Output of a DFT surrogate (not first-principles results):

Within ML-HSE06 hybrid DFT, the (001) surface of CoAlP2 [P-4m2] (from the bulk band edges) is found to have an E$_{vac}$ − E$_{VBM}$ of 5.93 eV. Within ML-r2SCAN+U, the (100) facet of Tl$_2$Ni$_2$TeO$_6$ [C2/m, monoclinic] (from the bulk band edges) is found to have an E$_{vac}$ − E$_{VBM}$ of 4.64 eV. Within ML-HSE06 hybrid DFT, the (100) facet of C$_4$H$_6$N$_2$O$_4$ [P$\bar{1}$, triclinic] (from the bulk band edges) is found to have an E$_{vac}$ − E$_{VBM}$ of 7.02 eV. Within ML-r2SCAN+rVV10, the (130) surface of TlCuHfS3 [Cmcm] (from the bulk band edges) is found to have an E$_{vac}$ − E$_{VBM}$ of 4.88 eV.